Output of a DFT surrogate for possibly hypothetical materials (not simulated directly).

formula	symmetry	case	method	remark	result
As2 Ga3 Na3 O14 Te1	No. 150	neutral O vacancy (V(O)), O-rich	ML-r2SCAN	-	energy of formation 2.26 eV
Ba1 Mn1 O8 Se2	No. 20	(001) slab	ML-r2SCAN+U	-	surface energy γ 0.53 J/m^2
P-62m CaP(10-10)/P6_3mc CdSe(0001)A junction	-	-	ML-r2SCAN+rVV10	this method failed a lab check	work of separation (WoS) 1.27 J/m^2
amorphous Fe78P15B7	-	-	ML-r2SCAN	a learned potential made the glass	ΔE_f -0.06 eV per atom
Hf1 Te4	No. 72	-	ML-rev-vdW-DF2	-	formation energy per atom -0.45 eV per atom
C15H18N2O	P1	-	ML-G0W0 with spin-orbit coupling	-	predicted band gap 5.78 eV
Cs1 Li1 Se3 Zr1	No. 11	Li on the Cs site (Li(Cs)), in the growth that favours it most	ML-r2SCAN+rVV10 with HSE06 band edges	further charges may be stable	defect formation energy at mid-gap 0.79 eV
Ge1 Mg2 Pt9	No. 123	-	ML-r2SCAN	-	formation energy per atom -0.52 eV per atom
non-crystalline Si25.9B7.3Ge1.4O65.5	-	-	ML-r2SCAN+rVV10	a learned potential made the glass	Young's modulus 53 GPa
amorphous HfO2 covered by Ti3Re	-	-	ML-r2SCAN	a learned potential made the glass; this method failed a lab check	Φ_m,eff 3.55 eV
C19H16ClNO2	P-1	-	ML-r2SCAN+rVV10	-	electron effective mass 7.7 mₑ
Ba3 Ga10 O20 Si1	No. 12	(001) slab, from the bulk band edges	ML-HSE06	-	ionization potential (IP) 7.28 eV
ML SnSe/TiN(100)	-	-	ML-r2SCAN+rVV10	-	ideal work of separation (unrelaxed) 0.79 J/m^2
Cl4 Co1 Ra1	No. 141	-	ML-r2SCAN+U+rVV10	-	predicted band gap 3.69 eV
Cu3Se2 on Ge(110)	-	-	ML-r2SCAN with HSE06 band edges	this method failed a lab check	Schottky barrier height for electrons 0.55 eV
Bi1 Li1 S2	No. 92	-	ML-r2SCAN+rVV10	-	modulus of elasticity in shear 21.6 GPa
Ag2 Co1 H14 N6 Sn16	No. 15	-	ML-r2SCAN+rVV10	-	predicted band gap 0.00 eV
Co1 Cr1 Si2 Y1	No. 129	-	ML-r2SCAN	-	predicted band gap 0.00 eV
AlAs/In0.3125Ga0.6875P on In0.3125Ga0.6875As(001)	-	-	ML-HSE06 with spin–orbit coupling	this method failed a lab check	valence band offset E_v(AlAs) − E_v(In0.3125Ga0.6875P) -0.22 eV
non-crystalline Zn29.9Si9.5Sn3.9O56.7	-	-	ML-r2SCAN+rVV10	a learned potential made the glass	material density 4.88 g/cc
Al1 Te8 Zr4	No. 194	(11-22) slab	an ML model of the study of adsorption in HSE06 (starting from r2SCAN's structures)	-	adsorption energy E_ads of H at the HSE06 level -0.45 eV
Br4 Cs2 I2 Ir1	No. 139	-	ML-HSE06	-	predicted band gap 0.16 eV
I-42m Zr3GeO8(001)/P-3m1 HfS2(0001) interface	-	-	ML-r2SCAN+rVV10 with HSE06 band edges	-	valence band offset E_v(Zr3GeO8) − E_v(HfS2) -1.78 eV
LiRh5Hf4	C2/m	-	ML-PBEsol	-	bulk modulus 177 GPa